Rough figures, taken from calculations and perturbed at random

α-quartz SiO2 [P3221], fluorine atom at an interstitial site by approximate HSE06 (remark: F_i(+1) can rearrange into a lower defect; F_i can rearrange into a lower defect) -> ε(+1/0) measured down from the conduction band edge 7.2 eV
baddeleyite (ZrO2), complex of substitutional Hf on the Zr sublattice and Mg at a Zr site by approximate HSE06 (remark: the host may rearrange around Hf_Zr–Mg_Zr(+1); the host may rearrange around Mg_Zr(+1)) -> binding energy (attraction positive) for Hf_Zr(0) + Mg_Zr(+1) → Hf_Zr–Mg_Zr(+1) -0.09 eV
4H-SiC, O at a C site paired with a missing C atom by approximate HSE06 -> binding energy for all-neutral constituents 2.59 eV
beta-Ga2O3 [C2/m], first-neighbour pair formed by substitutional S on the O site and F at a site normally held by O by approximate HSE06 (remark: the host may rearrange around F_O–S_O(+5); F_O–S_O(+5) may not be converged) -> location of ε(+5/+3) above the valence band edge 1.36 eV
polar orthorhombic HfO2, Zr in place of one Hf atom paired with an O atom at an interstitial site by approximate HSE06 -> binding energy of the complex formed via Zr_Hf(0) + O_i(0) → Zr_Hf–O_i(0) -0.1 eV
hafnon (HfSiO4), 1NN complex of the P-on-Si substitution with La at a site normally held by Hf by approximate HSE06 (remark: La_Hf–P_Si(-4) has rearranged away from the named sites; some electrons of La_Hf–P_Si(-4) may be the host's own; La_Hf–P_Si(-4) may not be converged) -> -2/-4 ionization level above the VBM 6.59 eV
wurtzite AlN, B on the Al sublattice next to Zr occupying one Al site by approximate HSE06 -> +1/0 thermodynamic level (from VBM) 4.01 eV
zinc-blende InP [F-43m], nearest-neighbour pair of substitutional Sn on the In site and a vacancy on the P sublattice by approximate HSE06 -> defect-pair binding energy for Sn_In(+1) + v_P(+1) → Sn_In–v_P(+2) 0.73 eV
HfZrO4 [Pc], complex of F replacing an O atom and La on the Zr site, an ordered alloy by approximate HSE06 -> E_B (neutral) 4.93 eV
ZnO [P63mc], Br atom at an interstitial site, q = -1, wurtzite by approximate HSE06 -> migration energy (in all three dimensions) 1.22 eV
silicon, single Pt atom replacing Si paired with N substituting for Si at nearest-neighbour distance by approximate HSE06 (remark: N_Si–Pt_Si(-1) has rearranged away from the named sites) -> +1/-1 level, VBM-referenced 0.54 eV
α-Al2O3, nearest-neighbor pair of a H_i interstitial and lanthanum in place of one aluminum atom by approximate HSE06 -> binding energy associated with La_Al(+1) + H_i(+1) → La_Al–H_i(+2) 0.69 eV
wurtzite GaN, P on N's site by approximate HSE06 -> transition level above valence band (+1/0) 0.59 eV
bulk hexagonal BN, C_B-N_B pair by approximate HSE06 (remark: some electrons of C_B–N_B(-2) may be the host's own; the host may rearrange around N_B(-1)) -> binding energy for C_B(-1) + N_B(-1) → C_B–N_B(-2) 1.93 eV
cubic Y2O3 [Ia-3], complex of hafnium at an yttrium site and interstitial hydrogen by approximate HSE06 -> 0/-1 thermodynamic level (from VBM) 5.59 eV
beta-Si3N4 [P63/m], nearest-neighbour configuration of interstitial H and the P_Si substitutional defect by approximate HSE06 (remark: some electrons of P_Si–H_i(-4) may be the host's own; P_Si–H_i(-4) may not be converged) -> thermodynamic charge transition level (-2/-4) from the valence band 5.51 eV